Please note that all values here are machine-learned estimates of the indicated method's results, not actual calculations or measurements. Some random noise has been added.

The ML-r2SCAN value of the interfacial segregation energy (energy at the preferred interface site, taking the semiconductor interior as zero) for Mn at an interstitial site at the plane of contact between TaSi₂ (CrSi2 type) and SiGe (110) (remark: an idealized interface) is -2.30 eV.
The segregation energy (energy change on moving the dopant from inside the semiconductor to its most stable interface site) for the Mg-on-Ge substitution sitting between the Ru film and the Ge (111) surface (remark: an idealized interface), according to ML-r2SCAN, is -2.13 eV.
The ML-r2SCAN result for the dopant segregation energy of an interstitial Nb atom sitting between the C₄₉-TiSi₂ (C49) film and the SiGe (110) surface (remark: an idealized interface) is -2.31 eV.
Note that the ML-r2SCAN dopant segregation energy (positive if the dopant prefers the semiconductor interior to every interface site) for an interstitial Pd atom placed at the Fe-on-Ge (110) interface (remark: an idealized interface) is about -1.7 eV.
For the P_Si substitutional defect at the YCu₅/Si (110) interface (remark: an idealized interface), the dopant segregation energy at the ML-r2SCAN level of theory is about -1.5 eV.
The ML-r2SCAN value of the interface segregation energy (lowest-energy interface site minus semiconductor bulk site) for an extra F atom between lattice sites in the interfacial region of Yb₃Ge₅ (AlB2 type with ordered vacancies)/Ge (111) (remark: an idealized interface) is -2.3 eV.
Next is the Yb (fcc)/Si (111) heterointerface hosting an interstitial H atom (remark: an idealized interface), where ML-r2SCAN puts the best-site segregation energy at -1.7 eV.
ML-r2SCAN predicts the bulk-to-interface transfer energy (dopant energy at the best interface site minus that in the semiconductor) for one Zn atom in an interstitial position at the boundary between Ge (110) and a film of Mo₃Si (remark: an idealized interface) to be -2.4 eV.
Going by ML-r2SCAN, the dopant segregation energy (best interface site relative to the semiconductor interior, negative if the interface is preferred) for one vanadium atom in an interstitial position at the interface of W (bcc) on Ge (100) (remark: an idealized interface) should be -3.0 eV.
With exchange and correlation described by ML-r2SCAN, the interface segregation energy (referenced to the dopant inside the semiconductor, negative if the best interface site attracts it) for a single In atom replacing Si at the buried interface of Ti₃Rh₅-covered Si (110) (remark: an idealized interface) is -1.4 eV.
